the interface of InP with Si₁₋ₓSnₓ (x = 0.09375) on InP(001) was studied in ML-HSE06 + SOC (remark: this method failed a lab check), where its valence band offset (InP relative to Si₀.₉₀₆₂₅Sn₀.₀₉₃₇₅) equals -0.55 eV.
Within ML-r2SCAN with HSE06 band edges, Si(001) with a Nb₂Se overlayer, with interfacial P (remark: this method failed a lab check) is found to have an electron barrier height of 0.39 eV.
Sr₅ZnSb₂P₆Se₃ (space group P2₁/c) was studied in ML-r2SCAN+rVV10, where its hole effective mass mp* equals 0.94 mₑ.
Within ML-HSE06, Sr₂₁Li₃Al₂VBi₉Te₁₃ (space group R3) is found to have a high-frequency relative permittivity of 7.17.